These calculated values have been blurred a little, so none is exact

formula; space group; case; theory; remark; result
HfO2; Pca21; interstitial H next to interstitial O; approximate HSE06; -; pair binding energy ((Hᵢ-Oᵢ)¹⁺ from Hᵢ¹⁺ + Oᵢ⁰, positive if bound) 0.12 eV
α-quartz SiO2; P3221; vacancy of O next to a vacancy of O; approximate HSE06; -; acceptor level (0/1−) above Ev 7.3 eV
4H-SiC; -; Fᵢ–S_C complex; approximate HSE06; -; pair binding energy ((S_C-Fᵢ)³⁺ from S_C²⁺ + Fᵢ¹⁺, positive if bound) -1.22 eV
ordered Hf₀.₅Zr₀.₅O₂; Pc, monoclinic; Ga_Hf–C_O complex, ordered alloy; approximate HSE06; -; pair binding energy ((C_O-Ga_Hf)³⁻ from C_O²⁻ + Ga_Hf¹⁻, positive if bound) 0.89 eV
GaN; -; Li_Ga–As_N complex; approximate HSE06; As_N–Li_Ga can rearrange into a lower defect; donor level (1+/0) above Ev 1.49 eV